Predictions of a model fitted to DFT for known or invented materials (not simulated directly)

Task: estimate the ML-r²SCAN result for a neutral Cu vacancy defect (VCu) in Cu2 Sc1 Sn2 (space group I4/mmm) (Cu-rich chemical potentials).
Answer: E_form 0.2 eV

Q: What does ML-HSE06 give for As4 Ba2 Bi2 O20 Sr1 Zr2 (0 0 1) (space group C2/m) (from the bulk band edges)?
A: The IP is 6.4 eV.

Task: estimate the ML-r²SCAN result for La-doped W at 550 K.
Answer: grain-boundary segregation free energy ΔG_seg -2.7 eV

Task: estimate the ML-r2SCAN+rVV10 result for the interface between Pb (111) and BaWO4 (101) (scheelite type) (remark: this method failed a lab check).
Answer: ideal work of separation (W_sep) 0.3 J/m2

Q: What does ML-r2SCAN+rVV10 give for Ta2Si (101) [I4/mcm] on a SrTiO3 (100) [Pm-3m] substrate (remark: this method failed a lab check)?
A: The separation work is 2.4 J/m2.

Task: estimate the ML-r²SCAN result for Ba1 Ca2 P2 (space group P-3m1).
Answer: isotope-pure κ_ph at room temperature, averaged over directions (BTE, r2SCAN) 4 W/(m K)

Task: estimate the ML-r2SCAN+rVV10 with HSE06 band edges result for La (0001) [P6_3/mmc] on CoF2 (101) [P4_2/mnm] (remark: this method failed a lab check).
Answer: n-SBH 1.9 eV

Q: What does ML-r2SCAN+rVV10 give for the interface between Be (0001) and AlF3 (10−10) (rhombohedral trifluoride type) (remark: this method failed a lab check)?
A: The ideal work of separation (W_sep) is 0.2 J/m2.

Q: What does ML-r2SCAN+rVV10 with HSE06 band edges give for the CuAlS2 (110) [I-42d]/BAs (110) [F-43m] interface?
A: The valence-band edge of CuAlS2 above that of BAs is -1.3 eV.

Q: What does ML-r²SCAN give for Na1 O4 Pd1 V1 (space group P4_122)?
A: The ion-clamped dielectric constant is 5.7.

Task: estimate the ML-r2SCAN+rVV10 with HSE06 band edges result for a substitutional I impurity at the Te site (ITe) in Bi2 Mg1 Te4 (space group Pnma) (in the growth environment that most promotes this defect) (remark: further charges may be stable).
Answer: ΔH_f (E_F = E_VBM + E_g/2) 0.4 eV

Q: What does ML-r2SCAN and r2SCAN+rVV10 give for C4 O8 Sn1 Te2 (space group P-1)?
A: The static dielectric constant ε_0 is 10.

Task: estimate the ML-r2SCAN and r2SCAN+rVV10 result for In2 Mg1 Se4 (space group C2/m).
Answer: static dielectric constant ε_0 14

Task: estimate the ML-HSE06+SOC result for In0.9375Ga0.0625As/In0.4375Al0.5Ga0.0625As on GaAs(001) (remark: this method failed a lab check).
Answer: valence-band edge of In0.9375Ga0.0625As above that of In0.4375Al0.5Ga0.0625As 0.4 eV

Task: estimate the ML-r2SCAN, quasi-harmonic to first order result for Na2PdCuAl4Ge2 (space group I4/mmm).
Answer: mean linear thermal expansion coefficient at room temperature from r2SCAN 19 ppm/K

Q: What does ML-r²SCAN give for a neutral Y vacancy in YNbB4 (space group Pbam) (Y-rich)?
A: The E_form is 5.3 eV.